Machine-learning estimates for known or invented materials (not simulated directly).

When Rb3Ba8Sb6F7 (P-1) is calculated with ML-hybrid DFT (HSE06), the high-frequency dielectric constant is 5.60.

We ran ML-DFT (r2SCAN) on Bi and Te on each other's sites in Tm4BiTeO10 (P2/c) (charge: 0) and found that its ΔE for site exchange of a nearby atom pair is 0.23 eV.

When GaZrF7(11-2) (P21/c) is calculated with ML-DFT (r2SCAN), the ionization potential (IP) is 9.91 eV.

We ran ML-HSE06 + SOC on the Al0.0625Ga0.9375N/In0.125Al0.3125Ga0.5625N heterojunction, (0001) orientation, at the in-plane lattice constant of In0.125Al0.875N (remark: this method failed a lab check) and found that its band offset CBM(In0.125Al0.3125Ga0.5625N) − CBM(Al0.0625Ga0.9375N) is -0.11 eV.